Surrogate-model predictions

Formula, Functional, Remark, Result
Tc(0001) [P6₃/mmc]/YSi₂(101) [I4₁/amd] interface, ML-estimated r2SCAN+rVV10, -, work of interfacial separation 3.75 J/m^2
NdZn(110) [Pm3̄m]/SiC(110) [F4̄3m] interface, ML-estimated r2SCAN+rVV10, this method failed a lab check: work of separation, work of interfacial separation 2.92 J/m^2
TaS₂(0001) [P6₃/mmc]/HfTe₃(001) [P2₁/m] interface, ML-estimated r2SCAN+rVV10, -, work of interfacial separation 0.35 J/m^2
Re(0001) on VN(110), ML-estimated r2SCAN+rVV10, "this method has passed no lab check, and failed one on pairs that react", work of separation (WoS) 3.94 J/m^2
P6/mmm YGa2(10-11) on F-43m InSb(110), ML-estimated r2SCAN+rVV10, this method failed a lab check: work of separation, work of interfacial separation 1.14 J/m^2
Nb₄O₅(201) [P4₂/nmc]/ZrPtGe(001) [Pnma] interface, ML-estimated r2SCAN+rVV10, -, work of interfacial separation 2.32 J/m^2
SrMoO₄(001) [I4₁/a]/Ba₃SiO₅(001) [I4/mcm] interface, ML-estimated r2SCAN+rVV10, -, work of interfacial separation 0.71 J/m^2
P4/mmm NbRu(110) on R-3m RbHoS2(10-11), ML-estimated r2SCAN+rVV10, this method failed a lab check: work of separation, work of interfacial separation 1.29 J/m^2
TiRu(110) [Pm3̄m]/Ca₂Ge(100) [Pnma] interface, ML-estimated r2SCAN+rVV10, this method failed a lab check: work of separation, work of interfacial separation 1.76 J/m^2
Fm-3m Ag(100) on Pm-3m VRh3(100), ML-estimated r2SCAN+rVV10, -, work of interfacial separation 3.39 J/m^2
I4/mmm K2HgO2(001) on Pnma BaCeO3(010), ML-estimated r2SCAN+rVV10, -, work of interfacial separation 0.83 J/m^2
YSe(100) [Fm3̄m]/RuAl(110) [Pm3̄m] interface, ML-estimated r2SCAN+rVV10, -, work of interfacial separation 2.23 J/m^2
YGe(001) [Cmcm]/LaFeO₃(100) [Pnma] interface, ML-estimated r2SCAN+rVV10, this method failed a lab check: work of separation, work of interfacial separation 1.71 J/m^2
InTe(111) [Fm3̄m]/Ba₃SnO(111) [Pm3̄m] interface, ML-estimated r2SCAN+rVV10, -, work of interfacial separation 1.59 J/m^2
NaMgAs(001) [P4/nmm]/SnS₂(0001) [P3̄m1] interface, ML-estimated r2SCAN+rVV10, -, work of interfacial separation 0.49 J/m^2
YP(100) [Fm3̄m]/Ca₂Ge(001) [Pnma] interface, ML-estimated r2SCAN+rVV10, this method failed a lab check: work of separation, work of interfacial separation 0.95 J/m^2
P63mc ZnO(0001)B on F-43m ScPtSb(110), ML-estimated r2SCAN+rVV10, -, work of interfacial separation 1.83 J/m^2
AlAs(100) [F4̄3m]/PrOBr(001) [P4/nmm] interface, ML-estimated r2SCAN+rVV10, -, work of interfacial separation 0.59 J/m^2
I41/amd Sn(100) on Pnma PtGe(011), ML-estimated r2SCAN+rVV10, -, work of interfacial separation 1.29 J/m^2
Pd(100) [Fm3̄m]/ZnS(100) [F4̄3m] interface, ML-estimated r2SCAN+rVV10, this method failed a lab check: work of separation, work of interfacial separation 2.29 J/m^2
Zr(0001) on 4H-structured SiC(101̄0), ML-estimated r2SCAN+rVV10, this method failed its lab check, work of separation (WoS) 4.24 J/m^2
Y(0001) on PtSi(210), ML-estimated r2SCAN+rVV10, "this method has passed no lab check, and failed one on pairs that react", work of separation (WoS) 3.44 J/m^2
VTc(110) [Pm3̄m]/TlBiS₂(101̄4) [R3̄m] interface, ML-estimated r2SCAN+rVV10, this method failed a lab check: work of separation, work of interfacial separation 2.95 J/m^2
Ti₂C(111) [Fd3̄m]/MgB₂(0001) [P6/mmm] interface, ML-estimated r2SCAN+rVV10, -, work of interfacial separation 8.46 J/m^2
Pnma Co2Si(101) on I4/mmm RbAgO(110), ML-estimated r2SCAN+rVV10, this method failed a lab check: work of separation, work of interfacial separation 0.95 J/m^2
Nb₃Ge(100) [Pm3̄n]/TiAl₃(001) [I4/mmm] interface, ML-estimated r2SCAN+rVV10, -, work of interfacial separation 3.41 J/m^2
Fm-3m Pd(111) on Fm-3m K2Se(111), ML-estimated r2SCAN+rVV10, this method failed a lab check: work of separation, work of interfacial separation 0.81 J/m^2
K(110) [Im3̄m]/IrO₂(100) [P4₂/mnm] interface, ML-estimated r2SCAN+rVV10, -, work of interfacial separation 2.28 J/m^2
Sb(0001) on MgF₂(100), ML-estimated r2SCAN+rVV10, this method failed a lab check: a work of adhesion's change between two substrates, work of separation (WoS) 0.21 J/m^2
R-3m NaYS2(10-14) on Pm-3m SrTiO3(110), ML-estimated r2SCAN+rVV10, -, work of interfacial separation 0.88 J/m^2
HfW₂(100) [Fd3̄m]/Ti₂InN(0001) [P6₃/mmc] interface, ML-estimated r2SCAN+rVV10, -, work of interfacial separation 4.61 J/m^2
AgCl(100) [Fm3̄m]/CaHBr(001) [P4/nmm] interface, ML-estimated r2SCAN+rVV10, -, work of interfacial separation 0.45 J/m^2